Learned estimates of DFT results for possibly hypothetical materials (not calculations).

ML-r2SCAN+rVV10 gives amorphous Ge43Se35Sb3Hf19 (remark: a learned potential made the glass) an E-modulus of 54 GPa.
ML-r2SCAN+rVV10 predicts that amorphous Ni oxide (remark: a learned potential made the glass) has an E-modulus of 109 GPa.